## C2/m Nb2Se(100) on R-3m RbErS2(10-11)
ML-r²SCAN+rVV10 results
remark: this method failed a lab check
work of separation: 0.61 J/m²

## orthorhombic U6Ni5Fe5 (Amm2, orthorhombic)
ML-r²SCAN results
bulk modulus: 121 GPa

## rhombohedral trifluoride-type AlF3(01−12) covered by Cu3Au(111)
ML-r²SCAN+rVV10 with HSE06 band edges results
electron barrier: 2.10 eV

## orthorhombic NiNa2O2(010) surface (Cmc21, orthorhombic)
ML-r²SCAN+U results
ionization energy: 2.59 eV

## a-La0.7Hf0.3O1.65–Si interface
ML-r²SCAN with hybrid band edges results
remark: a learned potential made the glass; this method failed a lab check
electron barrier: 1.84 eV

## GaAs/Mg0.8125Zn0.1875Se grown on Ge(110)
ML-HSE06 + SOC results
remark: this method failed a lab check
hole barrier from the first layer into the second: 1.62 eV

## Sr0.54Hf0.46O1.46 glass
ML-r²SCAN with HSE06's shift results
remark: a learned potential made the glass; this method failed a lab check
estimated Tauc gap: 5.17 eV

## trigonal NbFe2O4 (P-3m1, trigonal)
ML-r²SCAN+U and HSE06 results
static dielectric constant: 17.1

## fluorite-type SrF2(111) covered by Ni(001)
ML-r²SCAN+rVV10 with HSE06 band edges results
electron barrier: 3.34 eV

## Sr0.51Ca0.49Ox glass
ML-r²SCAN+rVV10 results
remark: a learned potential made the glass
Young's modulus: 56 GPa

## tetragonal La (I41/amd, tetragonal), S as a dilute alloying solute
ML-r²SCAN results
heat of solution from its element: -3.01 eV

## La0.48Si0.4Ta0.12O1.82 glass
ML-r²SCAN results
remark: a learned potential made the glass
estimated gap with tail states: 4.35 eV

## cobalt containing dissolved calcium at 700 kelvin
ML-r²SCAN results
free energy of segregation to grain boundaries: -1.48 eV

## rhombohedral ordered CdTe0.25Se0.75 (R3m, rhombohedral), N_Te center
ML-HSE results
remark: further charges may be stable
transition level above valence band (0/-1): 0.07 eV

## tetragonal CuC2InSe4 (I-42m, tetragonal)
ML-HSE06+D3 results
estimated band gap: 1.55 eV

## Rb3SrCe2O6 (C2/m), neutral Rb vacancy, Rb-rich
ML-r²SCAN+U results
formation energy: 1.04 eV

## orthorhombic ordered AlSI0.875Cl0.125 (Pca21, orthorhombic)
ML-HSE06+D3 results
estimated band gap: 3.93 eV

## orthorhombic HgCa7Sr8O16 (Fmmm, orthorhombic)
ML-r²SCAN results
remark: without LO-TO splitting
highest zone-center phonon: 494 cm⁻¹

## ThCoAl (P-62m), neutral Th vacancy, Th-rich
ML-DFT-LDA results
formation energy: 3.44 eV

## orthorhombic Ca2BN2Cl (Pnma, orthorhombic)
ML-r²SCAN results
formation energy: -1.76 eV per atom

## monoclinic AuAgRaF6 (C2, monoclinic)
ML-HSE results
electronic permittivity: 2.96

## tetragonal CdBaSiTe4(113) surface (P4/nbm, tetragonal)
ML-r²SCAN+rVV10 results
surface energy: 0.41 J/m²

## amorphous Ge47Hf30Y23 oxide
ML-r²SCAN+rVV10 results
remark: a learned potential made the glass
formation energy: -2.80 eV/atom

## orthorhombic PtNiS2 (Pnnm, orthorhombic)
ML-r²SCAN+rVV10 results
estimated band gap: 0.21 eV